Surrogate-model predictions

Within ML-estimated r²SCAN+rVV10, tetragonal Hf2Si(001) grown on hexagonal ZrB2(10-11) is found to have a work per unit area to separate the interface into two free surfaces of 4.5 J m-2.
cuprite Cu2O(111) grown on orthorhombic CsS(010) was studied in ML-estimated r²SCAN+rVV10, where its work per unit area to separate the interface into two free surfaces equals 0.9 J m-2.
B2 YAg(100) grown on fcc Al(110) was studied in ML-estimated r²SCAN+rVV10, where its work per unit area to separate the interface into two free surfaces equals 2.6 J m-2.
Within ML-estimated r²SCAN+rVV10, R-3m KDyS2(10-14) on I-42d MgGeAs2(001) is found to have a work per unit area to separate the interface into two free surfaces of 0.8 J m-2.
orthorhombic TiGe2(010) grown on trigonal GaPO4(0001) was studied in ML-estimated r²SCAN+rVV10 (remark: this method failed a lab check: work of separation), where its work per unit area to separate the interface into two free surfaces equals 1.8 J m-2.
Within ML-estimated r²SCAN+rVV10, cubic RuAl(110) grown on trigonal SiTe2(10-10) is found to have a work per unit area to separate the interface into two free surfaces of 2.2 J m-2.
rhombohedral Ti8C5(01-12) grown on tetragonal LuPO4(110) was studied in ML-estimated r²SCAN+rVV10 (remark: this method failed a lab check: work of separation), where its work per unit area to separate the interface into two free surfaces equals 1.1 J m-2.
tetragonal Ir3Si(001) grown on trigonal Ag2F(10-10) was studied in ML-estimated r²SCAN+rVV10, where its work per unit area to separate the interface into two free surfaces equals 2.1 J m-2.
I41/amd Mo2N(100) on Fm-3m InTe(111) was studied in ML-estimated r²SCAN+rVV10, where its work per unit area to separate the interface into two free surfaces equals 1.6 J m-2.
Within ML-estimated r²SCAN+rVV10, cubic ZrO2(111) grown on cubic CdTe(111)B is found to have a work per unit area to separate the interface into two free surfaces of 0.3 J m-2.
rhombohedral Ni3Se2(10-11) grown on zinc-blende ZnTe(110) was studied in ML-estimated r²SCAN+rVV10 (remark: this method failed a lab check: work of separation), where its work per unit area to separate the interface into two free surfaces equals 0.6 J m-2.
pyrite-type PdAs2(100) grown on cubic CoAl(110) was studied in ML-estimated r²SCAN+rVV10, where its work per unit area to separate the interface into two free surfaces equals 2.4 J m-2.